| Compound | Space group | System | Method | Remark | Result |
|---|---|---|---|---|---|
| monoclinic CaGa3La16Sb2 | C2/m, no. 12 | - | ML-DFT (r2SCAN) | - | mean linear CTE at 300 K 12.3 ×10⁻⁶ K⁻¹ |
| Cs2Sc3CdF13 | Cmce | - | ML-GW (G0W0 from r2SCAN) | - | predicted VBM–CBM gap 10.03 eV |
| orthorhombic SrNbO3(010)/cubic C(100) | - | - | ML-r2SCAN+rVV10 with HSE06 band edges | this method failed a lab check | Schottky barrier Φn 4.20 eV |
| Pb(001)/TaN(001) (rock salt structure) interface | - | - | ML-r2SCAN+rVV10 | this method failed a lab check | work of separation (WoS) 1.21 J/m² |
| CoIn/Al2O3 interface | - | - | ML-DFT (r2SCAN) | a learned potential made the glass | work of adhesion Wad for rigid separation 0.39 J/m² |
| monoclinic ordered Hf0.5Zr0.5IrSb | Pm, no. 6 | neutral missing Hf atom, hafnium chemical potential at its upper limit | ML-DFT (r2SCAN) | - | formation energy 5.25 eV |
| orthorhombic Al2Ga3Ho | Cmcm, no. 63 | - | ML-DFT (r2SCAN) | - | G-modulus 37.0 GPa |
| CaSr2YI3 | P3121 | - | ML-hybrid DFT (HSE06) | - | predicted VBM–CBM gap 0.46 eV |